Note: every value here is a machine-learned estimate of the named method's result; none was calculated or measured. Some random noise has been added.

At the estimated hybrid DFT (HSE06) level, the binding energy (positive if they attract) (between neutral defects) for a vacant germanium site neighboring nickel on the silicon site (VGe–NiSi) in zinc-blende SiGe (F4̄3m, #216, ordered alloy) is about 1.7 eV.
Our estimated r2SCAN+rVV10 estimate of the impurity-modified work of separation for a layer of Tl(0001) on a substrate of C40-type TaSi2(10-11) with magnesium at a coverage of 1.36 ML sandwiched between them (remark: this method has passed no lab check, and failed one on pairs that react) is 1.0 J/m^2.
With exchange and correlation described by estimated DFT (r2SCAN), the best-site segregation energy for interstitial palladium at the boundary between Si(111) and a film of Pd5B2 (remark: an idealized interface) is -1.09 eV.
For substitutional antimony at an interface site in the a-Ta0.8B0.2O2.3/Si3Ge(001) stack (remark: an idealized interface; a learned potential made the glass), estimated DFT (r2SCAN) gives the interface segregation energy as -0.3 eV.
The estimated DFT (r2SCAN) value of the segregation energy for the B_i defect at the junction of VSi2 and SiGe(001) (remark: an idealized interface) is -3.7 eV.
At the estimated r2SCAN+rVV10 level, the relaxed work of adhesion for Au(001) on rutile-type IrO2(100) with an amount of sulfur equivalent to 0.40 ML trapped beneath the film (remark: this method has passed no lab check, and failed one on pairs that react) is 1.37 J/m^2.
For reference, the estimated hybrid DFT (HSE06) pair binding energy (positive = bound) for neutral pair from neutral constituents for C on As's site next to interstitial Hf in zinc-blende AlAs (F-43m) is 2.3 eV.
With estimated DFT (r2SCAN), the best-site segregation energy for an interstitial chlorine atom sitting between the a-In0.9P0.1O1.6 film and the Si(001) surface (remark: an idealized interface; a learned potential made the glass) is -5.2 eV.
The estimated DFT (r2SCAN) data give the segregation energy (best interface site versus semiconductor bulk, negative values favour pile-up) for one phosphorus atom in place of a host Ge atom at the plane of contact between Pt3Si and Ge(111) (remark: an idealized interface) as about -0.9 eV.
The value we adopt for the estimated hybrid DFT (HSE06) binding energy of the complex (neutral pair from neutral constituents, energy cost of separating the pair) of the Al–Ru complex (Al$_{\mathrm{i}}$–Ru$_{\mathrm{i}}$) in 2H-WSe$_2$ is 1.27 eV.
In the case of antimony incorporated on the fluorine sublattice adjacent to cobalt at an interstitial site (Sb(F)–Coᵢ) in cubic CaF₂, the E_b (positive if bound) for neutral pair from neutral constituents from estimated hybrid DFT (HSE06) is about 4.1 eV.
Note on lanthanum incorporated on the zinc sublattice neighboring a zinc-site vacancy in wurtzite ZnO: binding energy (positive means attraction) for neutral defects with estimated hybrid DFT (HSE06) is 3.1 eV.
Density functional theory with estimated hybrid DFT (HSE06) puts the binding energy of the added interstitial for one oxygen atom in an interstitial position held at a vacancy with one Bi on neighbouring lattice sites in Si (elemental silicon) (remark: all defects neutral) at 2.2 eV.
System: Co(0001) on HfO2(001) (tetragonal zirconia type) with chlorine at a coverage of 0.17 ML between them (remark: this method failed a lab check: a work of adhesion's change between two substrates); functional: estimated r2SCAN+rVV10; separation energy per unit area (after relaxation, impurity kept on the side that minimizes the energy): 0.40 J/m^2.
The estimated hybrid DFT (HSE06) result for the binding energy (positive if bound) for neutral defects of the Al–Fe complex (Al_i–Fe_Si) in zinc-blende Si0.5Ge0.5 (atomically ordered alloy) is about 2.2 eV.
